Machine-learning estimates, not calculations

niobium digermanide (0001) (P6222) on silicon (111) (Fd-3m)
functional: ML-r2SCAN+rVV10
remark: this method failed a lab check: work of separation
work of interfacial separation: 2.67 J/m²

vanadium dihydride (111) (Fm-3m) on titanium(III) oxide (0001) (R-3c)
functional: ML-r2SCAN+rVV10
work of interfacial separation: 1.8 J/m²

palladium diarsenide (111) (Pa-3) on aluminum (100) (Fm-3m)
functional: ML-r2SCAN+rVV10
work of interfacial separation: 2.24 J/m²

trinickel silicide (110) (Pm-3m) on tantalum trisulfide (10-1) (P21/m)
functional: ML-r2SCAN+rVV10
work of interfacial separation: 2.09 J/m²

ThNiSn (100) (F-43m) on tellurium dioxide (101) (P41212)
functional: ML-r2SCAN+rVV10
work of interfacial separation: 2.47 J/m²

Fm-3m VH2(111) on Fm-3m Co2MnSi(211)
functional: ML-r2SCAN+rVV10
work of interfacial separation: 2.85 J/m²

R-3m Ti5Al2C3(0001) on C2/m MnPS3(001)
functional: ML-r2SCAN+rVV10
remark: this method failed a lab check: work of separation
work of interfacial separation: 3.37 J/m²

P63/mmc Ta2AlC(0001) on Pm-3m AuZn(110)
functional: ML-r2SCAN+rVV10
work of interfacial separation: 4.02 J/m²

Hf3Al3C5 (0001) (P63/mmc) on zirconium monotelluride (11-20) (P-6m2)
functional: ML-r2SCAN+rVV10
work of interfacial separation: 1.94 J/m²

lithium (110) (Im-3m) on Ca3BiN (110) (Pm-3m)
functional: ML-r2SCAN+rVV10
remark: this method failed a lab check: work of separation
work of interfacial separation: 1.08 J/m²

rhodium (001)/platinum silicide (210) interface
functional: ML-r2SCAN+rVV10
remark: this method has passed no lab check, and failed one on pairs that react
work of separation (WoS): 4.01 J/m²

HfRu (100) (Pm-3m) on zirconium (0001) (P63/mmc)
functional: ML-r2SCAN+rVV10
work of interfacial separation: 5.26 J/m²

hafnium monosilicide (110) (Pnma) on calcium fluoride (110) (Fm-3m)
functional: ML-r2SCAN+rVV10
remark: this method failed a lab check: work of separation
work of interfacial separation: 0.85 J/m²

Mn2Au (110) (I4/mmm) on titanium diantimonide (112) (I4/mcm)
functional: ML-r2SCAN+rVV10
work of interfacial separation: 2.02 J/m²

tantalum diarsenide (10-1) (C2/m) on V3Sb (111) (Pm-3n)
functional: ML-r2SCAN+rVV10
work of interfacial separation: 3.05 J/m²

NbGa3 (001) (I4/mmm) on strontium titanate (110) (Pm-3m)
functional: ML-r2SCAN+rVV10
remark: this method failed a lab check: work of separation
work of interfacial separation: 1.27 J/m²

molybdenum disilicide (110) (I4/mmm) on silver thioarsenate (010) (Pmn21)
functional: ML-r2SCAN+rVV10
remark: this method failed a lab check: work of separation
work of interfacial separation: 1.52 J/m²

aluminum (001)/palladium monosilicide (111) interface
functional: ML-r2SCAN+rVV10
remark: this method has passed no lab check, and failed one on pairs that react
work of separation (WoS): 2.37 J/m²

P4/mmm TiAl(001) on P42/nmc HfO2(001)
functional: ML-r2SCAN+rVV10
remark: this method failed a lab check: work of separation
work of interfacial separation: 2.58 J/m²

CuAu (101)/B-ended vanadium diboride (0001) interface
functional: ML-r2SCAN+rVV10
remark: this method has passed no lab check, and failed one on pairs that react
work of separation (WoS): 2.85 J/m²

trinickel boride (010) (Pnma) on FeCo (110) (Pm-3m)
functional: ML-r2SCAN+rVV10
work of interfacial separation: 4.41 J/m²

gold (100) (Fm-3m) on Ni3Ge (111) (Pm-3m)
functional: ML-r2SCAN+rVV10
work of interfacial separation: 2.97 J/m²

tantalum nitride (100) (Fm-3m) on MgO2H2 (0001) (P-3m1)
functional: ML-r2SCAN+rVV10
remark: this method failed a lab check: work of separation
work of interfacial separation: 0.51 J/m²

dirhodium phosphide (111) (Fm-3m) on tungsten diselenide (0001) (P63/mmc)
functional: ML-r2SCAN+rVV10
remark: this method failed a lab check: work of separation
work of interfacial separation: 0.77 J/m²